gallium telluride (Ga8Te) (I4/mmm, tetragonal)
functional: ML-r²SCAN, quasi-harmonic to first order
mean linear thermal expansion at 300 K by r2SCAN: 26.9 10⁻⁶/K

indium niobium oxide (In2NbO5) (Pbcn, orthorhombic)
functional: ML-r²SCAN, quasi-harmonic to first order
mean linear thermal expansion at 300 K by r2SCAN: 5.8 10⁻⁶/K

Ga3 Ni12 Pt4 Rh4 Si1 (Immm, orthorhombic)
functional: ML-r²SCAN, quasi-harmonic to first order
mean linear thermal expansion at 300 K by r2SCAN: 10.9 10⁻⁶/K

NiSe (Fm-3m)
functional: ML-r²SCAN, quasi-harmonic to first order
mean linear thermal expansion at 300 K by r2SCAN: 12.7 10⁻⁶/K

Ca2SeS (Pmmn)
functional: ML-r²SCAN+rVV10
mean linear thermal expansion at 300 K: 13.1 ppm/K

Al4 Mg1 N8 Ta2 Ti2 (C2/c, monoclinic)
functional: ML-r2SCAN meta-GGA
mean linear thermal expansion at 300 K: 6.8 ppm/K

As1 O4 Sc1 (I41/amd, tetragonal)
functional: ML-r²SCAN, quasi-harmonic to first order
mean linear thermal expansion at 300 K by r2SCAN: 4.9 10⁻⁶/K

magnesium hafnium nitride (MgHf3N4) (P4/nmm, tetragonal)
functional: ML-r²SCAN, quasi-harmonic to first order
mean linear thermal expansion at 300 K by r2SCAN: 7.0 10⁻⁶/K

BaSrF4 (P4/mmm)
functional: ML-r²SCAN, quasi-harmonic to first order
mean linear thermal expansion at 300 K by r2SCAN: 18.4 10⁻⁶/K

Ni19Sr12 intermetallic (C2, monoclinic)
functional: ML-r²SCAN, quasi-harmonic to first order
mean linear thermal expansion at 300 K by r2SCAN: 15.1 10⁻⁶/K

yttrium lanthanum nitride (YLa4N4) (I4/m, tetragonal)
functional: ML-r²SCAN, quasi-harmonic to first order
mean linear thermal expansion at 300 K by r2SCAN: 8.8 10⁻⁶/K

Ce7Gd8ScBi16 intermetallic (Cmcm, orthorhombic)
functional: ML-r²SCAN, quasi-harmonic to first order
mean linear thermal expansion at 300 K by r2SCAN: 12.2 10⁻⁶/K

titanium nickel carbide (Ti6NiC4) (C2/m, monoclinic)
functional: ML-r²SCAN, quasi-harmonic to first order
mean linear thermal expansion at 300 K by r2SCAN: 6.3 10⁻⁶/K

wurtz-stannite Ag2CdSiS4
functional: ML-r2SCAN meta-GGA
mean linear thermal expansion at 300 K: 7.4 ppm/K

C1 Mg2 N2 O1 (P-4m2, tetragonal)
functional: ML-r2SCAN meta-GGA
mean linear thermal expansion at 300 K: 5.6 ppm/K

As1 Cu2 Ga1 Ge2 O2 (R3m, rhombohedral)
functional: ML-r2SCAN meta-GGA
mean linear thermal expansion at 300 K: 9.6 ppm/K